# Learned estimates of DFT results

formula & space group & functional & net spin moment [μB per atom] \\
\hline
monoclinic Tl$_{4}$Ca$_{3}$O$_{9}$ & Cm, #8 & ML-hybrid DFT (HSE06) & 0.000 \\
monoclinic Rb$_{2}$GdThO$_{3}$Sb & Pm, #6 & ML-r²SCAN+rVV10 & 0.000 \\